CaSe(111) (space group P1, No. 1) (from the bulk band edges) was studied in ML-HSE, where its EA equals 2.06 eV. RbPbScCl$_{6}$(21$\bar{3}$1) (space group P$\bar{3}$1c, No. 163) (from the bulk band edges) was studied in ML-HSE, where its EA equals 2.70 eV. Ca$_{2}$PtO$_{4}$(101) (space group I4$_{1}$/acd, No. 142) (from the bulk band edges) was studied in ML-HSE, where its EA equals 2.65 eV. SrSe(100) (space group Fm$\bar{3}$m, No. 225) (from the bulk band edges) was studied in ML-HSE, where its EA equals 2.04 eV. Within ML-r²SCAN, the (10-10) surface of MnHfMoO7 (space group P-3) (from the bulk band edges) is found to have an EA of 6.32 eV. Within ML-HSE, BaFe$_{2}$N$_{2}$(141) (space group Ibam, No. 72) (from the bulk band edges) is found to have an EA of 1.87 eV. Ba$_{6}$Ta$_{3}$Tl$_{2}$Cr$_{4}$O$_{22}$(100) (space group P2$_{1}$/c, No. 14) (from the bulk band edges) was studied in ML-r²SCAN+U, where its EA equals 2.95 eV. BaSrSnSe$_{4}$(100) (space group Ama2, No. 40) (from the bulk band edges) was studied in ML-HSE, where its EA equals 2.28 eV. Within ML-HSE, MgSiPN(10$\bar{1}$4) (space group R$\bar{3}$m, No. 166) (from the bulk band edges) is found to have an EA of 2.66 eV. the cubic perovskite LaCrO3(110) surface (from the bulk band edges) was studied in ML-r²SCAN+U, where its EA equals 2.85 eV. Sr$_{11}$Si$_{4}$O$_{18}$S(101) (space group I4/mmm, No. 139) (from the bulk band edges) was studied in ML-HSE, where its EA equals 0.34 eV. Within ML-r²SCAN+rVV10, the (112) surface of Rb2BiAuSeBr12 (space group C2/c) (from the bulk band edges) is found to have an EA of 5.35 eV. Within ML-r²SCAN, Ca$_{10}$InNb$_{5}$O$_{24}$(001) (space group P1, No. 1) (from the bulk band edges) is found to have an EA of 1.75 eV. Within ML-HSE, Bi$_{4}$As$_{2}$S$_{3}$(0001) (space group P$\bar{3}$m1, No. 164) (from the bulk band edges) is found to have an EA of 5.32 eV. Within ML-r²SCAN, ZnBe$_{2}$Se$_{3}$(110) (space group Imm2, No. 44) (from the bulk band edges) is found to have an EA of 2.96 eV. CaTiSiO$_{5}$(100) (space group C2/c, No. 15) (from the bulk band edges) was studied in ML-HSE, where its EA equals 3.52 eV. Within ML-r²SCAN+U, the (111) surface of BaW2O6 (space group C2/m) (from the bulk band edges) is found to have an EA of 3.08 eV. Within ML-HSE, the (100) surface of Ni29Ir2O32 (space group C2/m) (from the bulk band edges) is found to have an EA of 2.13 eV. Within ML-r²SCAN, Ag$_{2}$Ga$_{2}$Se$_{3}$S(11$\bar{1}$) (space group C2, No. 5) (from the bulk band edges) is found to have an EA of 4.70 eV. Rb$_{3}$AcSb$_{2}$O$_{6}$(0001) (space group P$\bar{3}$m1, No. 164) (from the bulk band edges) was studied in ML-r²SCAN, where its EA equals 0.31 eV. Within ML-HSE, the (102) surface of C12H12O3SeW (space group P-1) (from the bulk band edges) is found to have an EA of 2.65 eV. BiSc$_{3}$Se$_{6}$(10$\bar{2}$) (space group P2$_{1}$/m, No. 11) (from the bulk band edges) was studied in ML-HSE, where its EA equals 4.06 eV. Within ML-r²SCAN+U, Y$_{2}$P$_{2}$O$_{7}$(010) (space group P$\bar{1}$, No. 2) (from the bulk band edges) is found to have an EA of 1.46 eV. The (101) surface of SrCdSe2 (space group I-42d) (from the bulk band edges) was studied in ML-HSE, where its EA equals 3.10 eV. AgC$_{6}$F$_{5}$(100) (space group Cmcm, No. 63) (from the bulk band edges) was studied in ML-r²SCAN+rVV10, where its EA equals 3.27 eV. The (010) surface of SmBTe3 (space group Pna21) (from the bulk band edges) was studied in ML-r²SCAN (remark: 4f levels left out), where its EA equals 4.07 eV. FrTl(SO$_{4}$)$_{2}$(11$\bar{2}$0) (space group R$\bar{3}$, No. 148) (from the bulk band edges) was studied in ML-r²SCAN, where its EA equals 5.18 eV. The (100) surface of AgAl3 (space group P42/mnm) (from the bulk band edges) was studied in ML-r²SCAN, where its EA equals 3.83 eV. BaDy$_{2}$Te$_{4}$(410) (space group Pnma, No. 62) (from the bulk band edges) was studied in ML-HSE (remark: 4f levels left out), where its EA equals 3.79 eV. Sr$_{2}$P$_{2}$O$_{7}$(010) (space group C2/m, No. 12) (from the bulk band edges) was studied in ML-r²SCAN, where its EA equals -0.43 eV. Within ML-HSE, the (001) surface of HfZn3SnHg2Te8 (space group Pnma) (from the bulk band edges) is found to have an EA of 3.96 eV. Within ML-r²SCAN, KMg(SO$_{4}$)F(100) (space group C2/c, No. 15) (from the bulk band edges) is found to have an EA of 0.62 eV.